Approximate values from a learned model (not simulated directly).

a-Al2O3 covered by IrNi, interfacial oxygen 7 nm⁻²
functional: ML-r²SCAN
remark: a learned potential made the glass
unrelaxed work of separation: 1.69 J/m²